Formula & Symmetry & Functional & Predicted band gap [eV] \\
\hline
K8Li7MgZn7RhO16 & P-1 & ML-HSE06 hybrid DFT & 2.61 \\
In$_{16}$Ag$_{15}$LiSe$_{24}$S$_{8}$ & P1 & ML-HSE06 hybrid DFT & 1.13 \\
Cu2BS3 & Cc & ML-HSE06 hybrid DFT & 0.00 \\
Rb$_{2}$H$_{2}$Se & C2/c & ML-HSE06 hybrid DFT & 4.21 \\
HfLaO & Cmm2 & ML-HSE06 hybrid DFT & 0.00 \\
CuNaI$_{2}$ & I-42d & ML-HSE06+D3 & 3.39 \\
Hf3ZnCd2Ga6S18 & R3m & ML-HSE06 hybrid DFT & 1.35 \\
Br$_{8}$Cs$_{16}$ClF$_{48}$P$_{7}$ & Cmmm & ML-HSE06+D3 & 3.58 \\
Bi$_{2}$Ga$_{2}$SeS$_{5}$ & I-4 & ML-HSE06 hybrid DFT & 2.30 \\
Be6AlInSb6 & R3m & ML-HSE06 hybrid DFT & 0.68 \\
perovskite TcCaO$_{3}$ & - & ML-HSE06 hybrid DFT & 2.68 \\
Bi$_{2}$Ba$_{3}$Na$_{3}$P & P-62m & ML-HSE06 hybrid DFT & 1.16 \\
SrSc$_{2}$Se$_{4}$O$_{12}$ & P-1 & ML-HSE06 hybrid DFT & 5.71 \\
Bi$_{8}$Ca$_{14}$Li$_{14}$Na$_{3}$Sb$_{7}$ & P2$_{1}$ & ML-HSE06 hybrid DFT & 1.17 \\
AlCs$_{2}$I$_{4}$ & I4/mmm & ML-HSE06 hybrid DFT & 0.24 \\
RhNiS$_{4}$ & P2$_{1}$/c & ML-HSE06 hybrid DFT & 0.00 \\